Neural-network predictions for real and hypothetical materials (not first-principles results):

1. YbOI (P4/nmm): ML-PBEsol+U strongest infrared line 368 cm-1
2. Ca<sub>10</sub>TaZn<sub>2</sub>FeO<sub>16</sub> (P2<sub>1</sub>3): ML-r2SCAN+U and HSE06 strongest infrared line 288 cm-1
3. CsGdP<sub>4</sub>O<sub>12</sub> (C2/c): ML-r2SCAN and HSE06 strongest infrared line 1046 cm-1
4. CaSiAsP (P-1): ML-r²SCAN strongest infrared line 437 cm-1
5. MoAlCr4S8 (F-43m): ML-r2SCAN and HSE06 strongest infrared line 361 cm-1
6. Yb2IClO2 (P4/nmm): ML-PBEsol+U strongest infrared line 379 cm-1
7. CuSr<sub>2</sub>SeO<sub>6</sub> (P1): ML-r2SCAN and HSE06 strongest infrared line 526 cm-1
8. Ca<sub>3</sub>N<sub>3</sub>Bi (P-6m2): ML-r²SCAN strongest infrared line 456 cm-1